Approximate values: calculated results with some random noise added.

Using approximate r2SCAN+rVV10, we find that the work per unit area to separate the interface into two free surfaces for TiSi2(001) (Cmcm) grown on CuAlSe2(101) (remark: this method failed a lab check: work of separation) is 1.36 J/m^2.
The approximate r2SCAN+rVV10 work per unit area to separate the interface into two free surfaces for R3m MoS2(0001) on Pbcm PbO(100) is 0.40 J/m^2.
For a system consisting of As2Te3(100) grown on tetragonal BaTiO3(100), the approximate r2SCAN+rVV10 work per unit area to separate the interface into two free surfaces is about 0.21 J/m^2.
The work per unit area to separate the interface into two free surfaces that approximate r2SCAN+rVV10 assigns to P63/mmc Pt2B(0001) on Fd-3m MgAl2O4(111) (remark: this method failed a lab check: work of separation) is about 2.30 J/m^2.
Checked the approximate r2SCAN+rVV10 work per unit area to separate the interface into two free surfaces for Pm-3m AuZn(100) on P4/mmm TiAlN2(001) [rock salt (100)] and got 2.22 J/m^2.
[approximate r2SCAN+rVV10] The work per unit area to separate the interface into two free surfaces for FePt(001) grown on PtP2(100) (remark: this method failed a lab check: work of separation) is about 3.53 J/m^2.
Applied to MoSi2(001) grown on YScO3(001) (remark: this method failed a lab check: work of separation), approximate r2SCAN+rVV10 gives the work per unit area to separate the interface into two free surfaces as 2.4 J/m^2.
Checked the approximate r2SCAN+rVV10 work per unit area to separate the interface into two free surfaces for Al(100) grown on Sc3InN(100) and got 2.51 J/m^2.
When CuAl(001) grown on PaIr3(100) is treated with approximate r2SCAN+rVV10, the work per unit area to separate the interface into two free surfaces is 5.81 J/m^2.
If you need the reversible work per unit area to separate the interface into two free surfaces for the Cr(110)–bismite-structured Bi2O3(010) interface (remark: the interface didn't stay intact; this method failed its lab check), approximate r2SCAN+rVV10 gives about 1.15 J/m^2.
If you need the work per unit area to separate the interface into two free surfaces for Zr2Ni(211) grown on ZnSb2O6(100) (remark: this method failed a lab check: work of separation), approximate r2SCAN+rVV10 gives 5.77 J/m^2.
In approximate r2SCAN+rVV10, the reversible work per unit area to separate the interface into two free surfaces associated with Cr(110) on Sr-ended SrHfO3(101) (orthorhombic perovskite structure) (remark: this method failed a lab check: a work of adhesion's change between two substrates) is about 2.1 J/m^2.
The work per unit area to separate the interface into two free surfaces obtained with approximate r2SCAN+rVV10 for CdSiAs2(110) grown on ZnCN2(100) is 0.19 J/m^2.
Modelling the Rh(111)–fluorite-structured SrF2(111) interface (remark: this method failed a lab check: a work of adhesion's change between two substrates) with approximate r2SCAN+rVV10, one finds that the reversible work per unit area to separate the interface into two free surfaces is 0.63 J/m^2.
Approximate r2SCAN+rVV10 puts the work per unit area to separate the interface into two free surfaces for MnIr(112) grown on InSb(110) (remark: this method failed a lab check: work of separation) at about 2.82 J/m^2.
This section concerns Mg4Nb2O9(0001) grown on LiNbO2(0001), whose work per unit area to separate the interface into two free surfaces in approximate r2SCAN+rVV10 is 2.79 J/m^2.
